Surrogate-model predictions

Task: estimate the surrogate r2SCAN+rVV10 result for Pm-3m TbHg(100) on Fm-3m Al(100).
Answer: work of separation 2.29 J/m²

Task: estimate the surrogate r2SCAN+rVV10 result for TaRu(101)/Cr3C(010).
Answer: work of separation 5.48 J/m²

Task: estimate the surrogate r2SCAN+rVV10 result for magnesium ditelluride (110)/calcium oxide (100).
Answer: work of separation 0.42 J/m²

Q: What does surrogate r2SCAN+rVV10 give for SrHg(100)/barium hydride chloride (001) (remark: this method failed a lab check: work of separation)?
A: The work of separation is 0.3 J/m².

Q: What does surrogate r2SCAN+rVV10 give for titanium monosilicide (110)/silver gallium telluride (110) (remark: this method failed a lab check: work of separation)?
A: The work of separation is 1.1 J/m².

Task: estimate the surrogate r2SCAN+rVV10 result for zinc oxide (10-10)/RbLaO2(10-14).
Answer: work of separation 0.95 J/m²

Q: What does surrogate r2SCAN+rVV10 give for strontium(001) on top of iridium oxide (101) (rutile structure) (remark: this method has passed no lab check, and failed one on pairs that react)?
A: The work of separation is 2.9 J/m².

Q: What does surrogate r2SCAN+rVV10 give for erbium antimonide (100)/Hf3AlN(010)?
A: The work of separation is 2.34 J/m².